1. Na2F7 (No. 15): ML-HSE06 ε_inf 2.29